compound; symmetry; case; theory; result
tetragonal B2OsTa2; #128; neutral boron vacancy, B-rich; ML-r2SCAN meta-GGA; formation energy 1.61 eV
orthorhombic As4Ba3Na4(100) surface; #71; -; ML-r2SCAN+rVV10; ionization energy 2.69 eV